Estimated by a model fitted to DFT

Q: What does estimated r2SCAN meta-GGA give for P<sub>i</sub> diffusion in 4H-silicon carbide (No. 186) (singly positive)?
A: The migration barrier is 1.73 eV.